## AgNiSi [Cmce]
ML-r²SCAN results
shear modulus: 50 GPa

## melt-quenched amorphous 54ZnO–24.1Al₂O₃–21.9In₂O₃ (mol%)
ML-r²SCAN results
remark: a learned potential made the glass
static relative permittivity: 12.2

## Mg4Ti5N9 [I4/mmm]
ML-r²SCAN results
shear modulus: 185 GPa

## Au₃Bi₂Sb [Cmcm]
ML-r2SCAN+rVV10 results
bulk elastic modulus: 89 GPa

## bilayer of CdSeO₃(H₂O)
ML-r2SCAN+rVV10 results
remark: this method failed a lab check
work of adhesion: 0.256 J m⁻²

## melt-quenched amorphous Hf₀.₄₈Si₀.₃₅Zr₀.₁₇O₁.₅₈₁N₀.₂₇₉
ML-r²SCAN results
remark: a learned potential made the glass
static relative permittivity: 14.4

## Mo₃B(041) slab [Cmcm]
ML-r²SCAN results
surface energy σ: 3.04 J m⁻²

## Ag₂PdWS₄(100) slab [P4̄2m]
ML-r²SCAN results
ionization potential: 4.41 eV

## TiAl(101)–SiC(110) (zinc blende structure) interface
ML-r2SCAN+rVV10 with HSE06 band edges results
electron Schottky barrier: 0.47 eV

## NbCo2Ga on Ge(111)
ML-r²SCAN results
interfacial energy: 1.34 J m⁻²

## Rh3HfCu8H [Cm]
ML-r²SCAN results
formation enthalpy: -0.15 eV atom⁻¹

## cubic Al(110)/orthorhombic Sr₃P₄(100), fit 3
ML-r2SCAN+rVV10 with HSE06 band edges results
remark: this method failed a lab check
electron Schottky barrier: 0.48 eV

## Sr2LaScO5 [Pm]
ML-r²SCAN results
electron effective mass m*: 0.99 m_e

## Ga₂MnO₅ [Cmcm]
ML-r²SCAN results
electronic contribution to the dielectric constant from r2SCAN: 5.33

## Th₂HfO₆(110) slab [P2/c], from the bulk band edges
ML-r²SCAN results
ionization potential: 5.91 eV

## CuZn(110)/single-layer SnO
ML-r2SCAN+rVV10 with HSE06 band edges results
remark: this method failed a lab check
electron Schottky barrier: 1.44 eV

## Ca₂Y₂O₅(011̄1) slab [P3̄m1]
ML-r²SCAN results
r²SCAN ΔE_ads(O): 1.72 eV

## Ca₃In₂P₄ [R3], at 300 K
ML-r²SCAN results
lattice thermal conductivity κ_l in the absence of isotopic disorder: 1.54 W/mK

## LiLa3UCu3I4 [Cm]
ML-r2SCAN+rVV10 results
formation enthalpy: -0.88 eV atom⁻¹

## hexagonal Be(0001)/monoclinic Bi₂Se₃O₁₀(110)
ML-r2SCAN+rVV10 with HSE06 band edges results
remark: this method failed a lab check
electron Schottky barrier: 1.47 eV

## SmMoO₄F [P2₁/c]
ML-r²SCAN results
remark: 4f levels left out
predicted VBM–CBM gap: 4.29 eV

## In₂AsP–a-Ga₂O₃ interface
ML-r2SCAN with hybrid band edges results
remark: a learned potential made the glass; this method failed a lab check
ΔE_c (insulator relative to the semiconductor): 0.82 eV

## Rb₂CO₃ [C2/c], at 300 K
ML-r²SCAN results
lattice thermal conductivity κ_l in the absence of isotopic disorder: 0.78 W/mK

## Ca2Ge3O8 [C2/m], Nd on Ca's site
ML-DD-RSH-CAM results
remark: further charges may be stable; 4f levels left out
charge-state transition level (+/0) referenced to the VBM: 6.50 eV

## monoclinic LaVO₄(001) covered by cubic Cu(110)
ML-r2SCAN+rVV10 results
remark: this method failed a lab check
interfacial work of separation: 0.92 J m⁻²

## crystalline W₃AlN₄ on a-Al₂O₃, interfacial oxygen 4.5 nm⁻²
ML-r²SCAN results
remark: a learned potential made the glass
unrelaxed W_ad: 4.02 J m⁻²

## BaCuSn₄(130) slab [Cmcm]
ML-r2SCAN+rVV10 results
work function: 3.67 eV

## R-3m NaYS2(0001) on Fm-3m Pd(111)
ML-r2SCAN+rVV10 results
remark: this method failed a lab check
interfacial work of separation: 0.73 J m⁻²

## NbIrGe [F-43m]
ML-HSE06 results
ε_inf: 17.4

## P14H10Na2O6 [Cm]
ML-r2SCAN+rVV10 results
remark: without LO-TO splitting
ω_max(Γ): 2910 cm⁻¹

## Ca3MgSe4 [Cmmm]
ML-r²SCAN results
shear modulus: 36.7 GPa

## RhSn₂/Si(001) metal-semiconductor junction, with P segregation
ML-r2SCAN with HSE06 band edges results
remark: this method failed a lab check
electron Schottky barrier: 0.48 eV